Learned estimates of DFT results for possibly hypothetical materials:

formula	space group	functional	E_coh per atom [eV/atom]
Cs6O2TeTi	No. 166	ML-r2SCAN+rVV10	3.10
NbO5Sb	No. 129	ML-DFT (r2SCAN)	5.33
AsInV	No. 43	ML-DFT (r2SCAN)	3.59
Ba3PdSb2	No. 62	ML-DFT (r2SCAN)	3.75
Ca2Mn2Y	No. 139	ML-DFT (r2SCAN)	2.91
Ir3PtSn2Zn2	No. 107	ML-DFT (r2SCAN)	4.80
CrNbSe4	No. 187	ML-r2SCAN+rVV10	4.39
Cs2HgO2	No. 139	ML-DFT (r2SCAN)	2.73
LuP3Zn3	No. 194	ML-DFT (r2SCAN)	3.40
RhP2Te2Se2	C2/m	ML-r2SCAN+rVV10	3.51
BaBi2GeTe5	No. 2	ML-r2SCAN+rVV10	3.24
GeO6Ti2	No. 136	ML-DFT (r2SCAN)	6.17